These calculated values have been blurred a little, so none is exact

At the approximate HSE06 level, C on La's site in hexagonal La2O3 (P-3m1) (remark: C_La(-3) can rearrange into a lower defect; C_La can rearrange into a lower defect; the host may rearrange around C_La(-3)) shows a (3-/+) CTL above the VBM of 3.49 eV.
At the approximate HSE06 level, F on S's site next to a vacancy of Mo in 2H-MoS2 (P63/mmc) shows a binding energy of the complex (positive if bound) for F$_{\mathrm{S}}^{×}$ + V$_{\mathrm{Mo}}$′′ → (F$_{\mathrm{S}}$-V$_{\mathrm{Mo}}$)′′ of 2.2 eV.
According to approximate HSE06, La incorporated on the Ca sublattice complexed with interstitial H in fluorite calcium difluoride (remark: La_Ca–H_i(+2) is lower with its parts further apart) has a (0/2+) CTL above the VBM of 4.83 eV.
According to approximate r²SCAN, the Ag–vacancy pair moving on the Ti sublattice in rock-salt titanium(IV) carbide (Fm$\bar{3}$m) (remark: The search reached its limit of time before it had tried every likely hop, so a lower path is likelier than usual; The C atoms round a vacancy of Ti can bond to each other in many ways, of which a search meets only some) has an E$_m$ (3D) of 5.87 eV.
At the approximate HSE06 level, C incorporated on the O sublattice complexed with Sr incorporated on the Hf sublattice in m-hafnium(IV) oxide (remark: the host may rearrange around C_O–Sr_Hf(+1)) shows a (+/2+) CTL below the CBM of 2.19 eV.
According to approximate r²SCAN, Ti diffusing interstitially in ordered ferroelectric Hf$_{0.5}$Zr$_{0.5}$O$_2$ (Pc) (q = +4) (remark: The lowest form's or the saddle's largest moves, in the smaller cell and then in HSE06, add up to over 0.8 Å, so HSE06's value is less sure) has an E$_m$ along [1 0 0] of 2.6 eV.
At the approximate HSE06 level, Ge on Si's site next to a vacancy of Si in 4H-SiC (P63mc) (remark: Ge_Si–v_Si can rearrange into a lower defect) shows a (3-/2-) CTL above the VBM of 2.78 eV.
At the approximate HSE06 level, substitutional Sn complexed with interstitial N in diamond cubic elemental silicon (Fd$\bar{3}$m) shows a binding energy of the complex (positive if bound) for neutral pair from neutral constituents of 0.76 eV.
At the approximate HSE06 level, Be on Ga's site next to S on O's site in β-Ga2O3 (C2/m) (remark: S_O(+4) may not be converged; the host may rearrange around S_O(+4)) shows a binding energy of the complex (positive if bound) for Be$_{\mathrm{Ga}}$′ + S$_{\mathrm{O}}^{••••}$ → (Be$_{\mathrm{Ga}}$-S$_{\mathrm{O}}$)$^{•••}$ of 2.49 eV.
At the approximate HSE06 level, F incorporated on the O sublattice complexed with Ge incorporated on the Al sublattice in α-aluminum(III) oxide (R$\bar{3}$c) shows a binding energy of the complex (positive if bound) for neutral pair from neutral constituents of 4.64 eV.
According to approximate HSE06, Mg incorporated on the Ga sublattice complexed with Zn incorporated on the Ga sublattice in wurtzite gallium mononitride has a (2-/-) CTL above the VBM of 1.21 eV.
According to approximate HSE06, S incorporated on the N sublattice complexed with a N monovacancy in zinc-blende boron nitride (remark: S_N–v_N can rearrange into a lower defect; at or just beyond a band edge in HSE06) has a (2+/3+) CTL below the CBM of 6.26 eV.
According to approximate HSE06, B incorporated on the Si sublattice complexed with P incorporated on the Si sublattice in hafnon (hafnium(IV) silicate) has a (0/+) CTL above the VBM of 1.19 eV.
According to approximate r²SCAN, C diffusing interstitially in orthorhombic disilicon dinitride oxide (Cmc2$_1$) (q = 0) (remark: At the highest saddle the closed shell isn't the lowest electronic state) has an E$_m$ (3D) of 3.16 eV.
According to approximate HSE06, Ga on Al's site next to Zn on Al's site in wurtzite AlN (P63mc) has a (0/+) CTL above the VBM of 0.58 eV.
At the approximate HSE06 level, Al incorporated on the Si sublattice complexed with interstitial O in β-trisilicon tetranitride (remark: the host may rearrange around Al_Si–O_i(-3); the host may rearrange around O_i(-2)) shows a binding energy of the complex (positive if bound) for Al$_{\mathrm{Si}}$′ + O$_{\mathrm{i}}$′′ → (Al$_{\mathrm{Si}}$-O$_{\mathrm{i}}$)′′′ of -1.02 eV.
At the approximate HSE06 level, Ga incorporated on the Zr sublattice complexed with Ge incorporated on the Zr sublattice in monoclinic zirconium(IV) oxide (P2$_1$/c) shows a binding energy of the complex (positive if bound) for Ga$_{\mathrm{Zr}}$′ + Ge$_{\mathrm{Zr}}$′′ → (Ga$_{\mathrm{Zr}}$-Ge$_{\mathrm{Zr}}$)′′′ of 0.09 eV.
According to approximate HSE06, Zn incorporated on the Ga sublattice complexed with an As monovacancy in cubic gallium monoarsenide (remark: the host may rearrange around Zn_Ga–v_As(-2)) has a (2-/0) CTL above the VBM of 1.31 eV.
At the approximate HSE06 level, Ca incorporated on the Y sublattice complexed with Ge incorporated on the Y sublattice in cubic yttrium sesquioxide (Ia$\bar{3}$) shows a binding energy of the complex (positive if bound) for neutral pair from neutral constituents of 4.03 eV.
At the approximate HSE06 level, Mo diffusing interstitially in zinc-blende ZnTe (F$\bar{4}$3m) (q = 0) (remark: The search reached its limit of time before it had tried every likely hop, so a lower path is likelier than usual; At the highest saddle the closed shell isn't the lowest electronic state; If the spin changes on the way, to 4 unpaired electrons, the barrier in r2SCAN could be as low as 0.58 eV; If the spin changes on the way, to 4 unpaired electrons, the barrier in HSE06 could be as low as 0.59 eV; If the spin changes on the way, to 2 unpaired electrons, the barrier in r2SCAN in the smaller cell could be as low as 1.16 eV) shows an E$_m$ (3D) of 1.74 eV.
At the approximate HSE06 level, Al incorporated on the Zn sublattice complexed with N incorporated on the O sublattice in wurtzite zinc monoxide shows a binding energy of the complex (positive if bound) for Al$_{\mathrm{Zn}}^{•}$ + N$_{\mathrm{O}}^{×}$ → (Al$_{\mathrm{Zn}}$-N$_{\mathrm{O}}$)$^{•}$ of 0 eV.
According to approximate HSE06, a zinc divacancy in zinc-blende ZnSe (remark: v_Zn–v_Zn(0) can rearrange into a lower defect; the host may rearrange around v_Zn–v_Zn(0); v_Zn–v_Zn can rearrange into a lower defect) has a binding energy of the complex (positive if bound) for neutral pair from neutral constituents of 1.6 eV.
At the approximate HSE06 level, Mg on Zn's site next to interstitial O in InGaZnO4 (P2/m) (an ordered alloy) shows a (0/+) CTL above the VBM of 0.75 eV.
According to approximate HSE06, a vacancy of Si next to interstitial H in zinc-blende SiGe (F-43m) (an ordered alloy) has a binding energy of the complex (positive if bound) for V$_{\mathrm{Si}}^{×}$ + H$_{\mathrm{i}}$′ → (V$_{\mathrm{Si}}$-H$_{\mathrm{i}}$)′ of 1.94 eV.
At the approximate HSE06 level, B on C's site next to B on C's site in C (Fd-3m) shows a (2-/-) CTL above the VBM of 3.04 eV.
At the approximate HSE06 level, Ca incorporated on the La sublattice complexed with F incorporated on the O sublattice in rhombohedral lanthanum aluminium oxide shows a binding energy of the complex (positive if bound) for Ca$_{\mathrm{La}}^{×}$ + F$_{\mathrm{O}}^{•}$ → (Ca$_{\mathrm{La}}$-F$_{\mathrm{O}}$)$^{•}$ of 0.07 eV.
At the approximate HSE06 level, In incorporated on the Sn sublattice complexed with interstitial H in rutile tin(IV) oxide shows a binding energy of the complex (positive if bound) for Fermi energy at mid-gap of 0.6 eV.
According to approximate HSE06, Zn incorporated on the In sublattice complexed with an In monovacancy in bixbyite diindium trioxide (remark: the host may rearrange around Zn_In–v_In(+2); the host may rearrange around Zn_In(+1); the host may rearrange around v_In(+1)) has a binding energy of the complex (positive if bound) for Zn$_{\mathrm{In}}^{•}$ + V$_{\mathrm{In}}^{•}$ → (Zn$_{\mathrm{In}}$-V$_{\mathrm{In}}$)$^{••}$ of 0.76 eV.
At the approximate HSE06 level, Mg diffusing interstitially in bulk 2H-tungsten(IV) sulfide (P6$_3$/mmc) (q = +2) shows an E$_m$ in the (0 0 1) plane of 1.41 eV.
At the approximate HSE06 level, C incorporated on the O sublattice complexed with interstitial Na in α-quartz silicon(IV) oxide (P3$_2$21) (remark: C_O–Na_i(+2) may not be converged) shows a binding energy of the complex (positive if bound) for C$_{\mathrm{O}}^{•}$ + Na$_{\mathrm{i}}^{•}$ → (C$_{\mathrm{O}}$-Na$_{\mathrm{i}}$)$^{••}$ of -0.24 eV.
At the approximate HSE06 level, F on O's site next to interstitial H in α-quartz GeO2 (P3121) (remark: F_O–H_i(-2) has rearranged away from the named sites; the host may rearrange around F_O–H_i(-2); at or just beyond a band edge in HSE06) shows a (2-/0) CTL above the VBM of 5.77 eV.
According to approximate HSE06, F on O's site next to a vacancy of Ti in anatase TiO2 (I41/amd) (remark: the host may rearrange around v_Ti(0)) has a binding energy of the complex (positive if bound) for Fermi energy at mid-gap of 0.26 eV.